The following values are all machine-learning estimates of the named functional's results, rather than calculations or measurements. Some random noise has been added.

The ML-HSE06 value of the binding energy of the complex (> 0 is attractive) for neutral defects for an interstitial vanadium atom adjacent to Cu substituting for B in zincblende BAs is 2.4 eV.
For the Ta adatom captured by the V_Se defect in 1L-MoSe$_2$, we find the ML-HSE06 complex binding energy (sum of the two neutral formation energies minus that of the neutral pair) to be 2.3 eV.
Checked the ML-HSE06 binding energy (neutral defects, positive = bound) for the Cl–Ru complex (ClO–RuIn) in bixbyite In₂O₃ and got 0.5 eV.
The ML-HSE06 prediction for the pairing energy (neutral pair from neutral constituents, energy released on pairing) of Mo on the Ti site next to the B interstitial in anatase titanium dioxide is about 2.1 eV.
The ML-HSE06 pairing energy for neutral defects (> 0 is attractive) for S in an interstitial position adjacent to a Ga vacancy in GaP is 2.9 eV.
The entry for Li at an interstitial site adjacent to a N atom occupying an O lattice site in HfO₂ (Pca2₁, orthorhombic) records the ML-HSE06 binding energy E_b (positive means attraction) for neutral defects as about 3.70 eV.
Our ML-HSE06 estimate of the Eb for neutral defects (positive = bound) for a complex of a substitutional strontium impurity at the zirconium site and the cobalt interstitial (Sr_Zr–Co_i) in monoclinic ZrO2 is 5.2 eV.
ML-HSE06 binding energy (energy released when two neutral defects form a neutral pair) for the 1NN complex of an extra Ta atom on the monolayer with an extra Hf atom on the monolayer in 1L-WS$_2$: about 2.30 eV.
Using ML-HSE06, we find that the binding energy (positive if they attract) (between neutral defects) for the palladium–vacancy complex (Pd$_{\mathrm{i}}$–V$_{\mathrm{O}}$) in corundum (alumina) is 5.4 eV.
ML-HSE06 pair binding energy (> 0 is attractive) for neutral defects for a complex of Ga incorporated on the Zr sublattice and a Pt interstitial defect in HfZrO4 (Pc, alloy in an ordered configuration): about 5.7 eV.
Our ML-HSE06 estimate of the E_bind (neutral defects, isolated defects minus complex) for a complex of a lanthanum atom occupying an aluminum lattice site and an antimony atom occupying an arsenic lattice site in B3 AlAs is 0.2 eV.
The pair binding energy (neutral pair from neutral constituents, energy cost of separating the pair) obtained with ML-HSE06 for P on O's site next to interstitial Ta in alpha-SnO (P4/nmm) is 0.5 eV.
When interstitial F next to interstitial Na in zinc-blende GaAs (F-43m) is treated with ML-HSE06, the pair binding energy (positive if bound) for neutral pair from neutral constituents is 1.49 eV.
The ML-HSE06 data give the pair binding energy for neutral pair from neutral constituents (energy cost of separating the pair) for the V_O–Nb_Be center in bromellite (beryllia) as 0.9 eV.
The ML-HSE06 result for the E_b (isolated defects minus complex) for neutral pair from neutral constituents of the Na–Cr complex (Na_Si–Cr_N) in Si2N2O (Cmc21, no. 36) is 8.11 eV.
With ML-HSE06, the E$_b$ (neutral defects, positive means attraction) for the Sr–Pd complex ($\mathrm{Sr_{Ti}}$–$\mathrm{Pd_{i}}$) in rutile TiO$_2$ is 3.7 eV.
The ML-HSE06 number for the binding energy of the complex (isolated defects minus complex) for neutral defects of a Fe–Si defect pair (Fe_i–Si_O) in cubic Sc2O3 is 3.61 eV.
